# Properties predicted by machine learning for real and hypothetical materials (not calculations)

Mg migration by the vacancy mechanism in MgGeP2 in I-42d (charge: 2, path: the easiest) was studied in ML-r2SCAN on a learned potential's paths, where its diffusion barrier equals 0.6 eV. Potassium hopping between interstitial positions in K₇Rb₂Tl₉Cl₁₈ in P-3m1 (ion charge: 1, path: the easiest) was studied in ML-r2SCAN+rVV10 on a learned potential's paths, where its diffusion barrier equals 0.5 eV. Sn migration by the interstitial mechanism in Ag3In3SnS8 in R-3m (charge: 3, path: the easiest) was studied in ML-HSE06 on a learned potential's paths, where its diffusion barrier equals 0.8 eV. Within ML-HSE06 on a learned potential's paths, titanium hopping between interstitial positions in Ti₃SiO₆ in Pca2₁ (ion charge: 1, path: the easiest) is found to have a diffusion barrier of 1.5 eV. Within ML-r2SCAN on a learned potential's paths, oxygen vacancy (Va_O) diffusion in Sr₅P₂O₂ in P4/mmm (ion charge: -2, path: the easiest) is found to have a diffusion barrier of 2.0 eV. Within ML-r2SCAN on a learned potential's paths, gallium vacancy (Va_Ga) diffusion in SrMgGa₂Si in Imm2 (path: the easiest) is found to have a diffusion barrier of 0.7 eV. Within ML-HSE06 on a learned potential's paths, silver hopping between interstitial positions in AgMgGaSe₃ in Cm (ion charge: 1, path: the easiest) is found to have a diffusion barrier of 0.1 eV. Within ML-HSE06 on a learned potential's paths, Zn migration by the interstitial mechanism in MnZn3Se4 in P-43m (charge: 2, path: the easiest) is found to have a diffusion barrier of 0.6 eV. Oxygen vacancy (Va_O) diffusion in Rb₂YNp₃O₁₂ in P-1 (ion charge: 2, path: the easiest) was studied in ML-r2SCAN+U on a learned potential's paths, where its diffusion barrier equals 0.8 eV. Within ML-HSE06 on a learned potential's paths, Y migration by the vacancy mechanism in Y5W2O12 in C2 (charge: 3, path: the easiest) is found to have a diffusion barrier of 2.8 eV. Selenium hopping between interstitial positions in Ba₄Te₂SeS in P2/m (ion charge: 2, path: the easiest) was studied in ML-r2SCAN+rVV10 on a learned potential's paths, where its diffusion barrier equals 0.5 eV. Copper vacancy (Va_Cu) diffusion in Na₃CuSe₂ in R-3c (ion charge: 2, path: the easiest) was studied in ML-HSE06 on a learned potential's paths, where its diffusion barrier equals 1.0 eV. Indium vacancy (Va_In) diffusion in InAs in F-43m (ion charge: 3, path: the easiest) was studied in ML-r2SCAN+rVV10 on a learned potential's paths, where its diffusion barrier equals 1.5 eV. Scandium vacancy (Va_Sc) diffusion in Tl₃Sc₂SbS₆ in C2/m (ion charge: 1, path: the easiest) was studied in ML-HSE06 on a learned potential's paths, where its diffusion barrier equals 1.7 eV. Within ML-r2SCAN on a learned potential's paths, ruthenium vacancy (Va_Ru) diffusion in Ru₂CoHf in F-43m (path: the easiest) is found to have a diffusion barrier of 1.8 eV. Within ML-r2SCAN on a learned potential's paths, fluorine hopping between interstitial positions in MgF in Cmcm (path: the easiest) is found to have a diffusion barrier of 0.6 eV. Tin hopping between interstitial positions in SnF₂ in I4₁/amd (ion charge: 2, path: the easiest) was studied in ML-r2SCAN on a learned potential's paths, where its diffusion barrier equals 0.3 eV. Within ML-r2SCAN on a learned potential's paths, O migration by the vacancy mechanism in BaSrLi2Cu2O4 in R3m (charge: -2, path: the easiest) is found to have a diffusion barrier of 0.9 eV. Within ML-HSE06 on a learned potential's paths, oxygen vacancy (Va_O) diffusion in AlTaO₄ in Pbcn (ion charge: -2, path: the easiest) is found to have a diffusion barrier of 1.4 eV. Magnesium hopping between interstitial positions in MgGa₄S₇ in Pmn2₁ (ion charge: 1, path: the easiest) was studied in ML-r2SCAN on a learned potential's paths, where its diffusion barrier equals 0.9 eV. Within ML-r2SCAN on a learned potential's paths, niobium hopping between interstitial positions in YNbO₄ in C2/c (ion charge: 4, path: the easiest) is found to have a diffusion barrier of 1.1 eV. Within ML-r2SCAN on a learned potential's paths, silicon vacancy (Va_Si) diffusion in ScSi₂ in Cmcm (path: the easiest) is found to have a diffusion barrier of 0.4 eV. Cadmium vacancy (Va_Cd) diffusion in Cd₂GeO₄ in R-3 (ion charge: 2, path: the easiest) was studied in ML-HSE06 on a learned potential's paths, where its diffusion barrier equals 0.7 eV. Silver hopping between interstitial positions in Ag₂SiS₃ in Cmc2₁ (ion charge: 1, path: the easiest) was studied in ML-r2SCAN on a learned potential's paths, where its diffusion barrier equals 0.0 eV. Sodium vacancy (Va_Na) diffusion in NaLaO₂ in R-3m (ion charge: 1, path: the easiest) was studied in ML-r2SCAN on a learned potential's paths, where its diffusion barrier equals 0.7 eV. Nickel vacancy (Va_Ni) diffusion in NiPtRh₂O₆ in Cmmm (path: the easiest) was studied in ML-r2SCAN on a learned potential's paths, where its diffusion barrier equals 1.1 eV. O migration by the vacancy mechanism in Li16O7 in Fm-3m (charge: 3, path: the easiest) was studied in ML-r2SCAN on a learned potential's paths, where its diffusion barrier equals 2.1 eV. Lithium vacancy (Va_Li) diffusion in Li₂HfMoO₆ in Pmm2 (ion charge: 1, path: the easiest) was studied in ML-r2SCAN on a learned potential's paths, where its diffusion barrier equals 1.0 eV. Hf migration by the interstitial mechanism in GaHfF7 in Cm (charge: 2, path: the easiest) was studied in ML-r2SCAN+rVV10 on a learned potential's paths, where its diffusion barrier equals 2.1 eV. Molybdenum vacancy (Va_Mo) diffusion in AgMo₃ in P-6m2 (path: the easiest) was studied in ML-r2SCAN on a learned potential's paths, where its diffusion barrier equals 1.4 eV. Within ML-r2SCAN on a learned potential's paths, oxygen vacancy (Va_O) diffusion in BaTe₄O₆ in P4/mmm (path: the easiest) is found to have a diffusion barrier of 0.5 eV. Within ML-r2SCAN on a learned potential's paths, molybdenum hopping between interstitial positions in Ti₃Si₄Mo₃ in P4/mbm (path: the easiest) is found to have a diffusion barrier of 0.6 eV.